# Approximate values from a learned model for real and hypothetical materials

ML-r²SCAN predicts that orthorhombic CaIn₆Zn₆ (space group Immm) has a C33 of 85 GPa.
ML-r2SCAN+rVV10 gives orthorhombic La₄C₃Se (space group Cmmm) a v_t of 2.44 km/s.
ML-r2SCAN+rVV10 predicts that Mg4Se3O (space group Pmn21) (at 300 K) has a κ_L of 8.4 W/m·K.
ML-DD-r2SCANH with spin-orbit coupling gives tetragonal Ca₅B₄SO₁₄ (space group P4/mnc) a smallest vertical gap relative to the band gap E_g, both from DD-r2SCANH of 0.030 eV.
ML-r²SCAN predicts that Sr3FeRhO6 (space group C2/c) has a C12 of 82 GPa.
ML-r²SCAN predicts that rhombohedral CaGa₂N₂O₇ (space group R32) has a phonon contribution to the Helmholtz free energy (T = 200 K) of 72.7 meV/atom.
ML-r²SCAN predicts that tetragonal Ba₂Pt₃SeFe₄ (space group P4̄m2) has an interband contribution to ε_2 at 5 eV of 6.44.
ML-r²SCAN gives tetragonal HfGeAs (space group P4/nmm) an interband contribution to ε_2 at 1.5 eV of 13.3.
ML-r2SCAN+rVV10 predicts that orthorhombic KSrIrCl₆ (space group Pca2₁) has an electron effective mass m_e* along the c direction of 3.7 m_0.
ML-r²SCAN gives Sc4Pd15Bi (space group P4mm) a CIELAB lightness L* of 79.8.
ML-r2SCAN with spin–orbit coupling predicts that monoclinic LiBS₄O₁₄ (space group P2₁/c) has a spin-splitting parameter α of the conduction band of 0.0000 eV Å.
ML-r2SCAN+rVV10 predicts that monoclinic HfSm₂ (space group C2/m) has a position of the lowest plasmon resonance of 12.7 eV.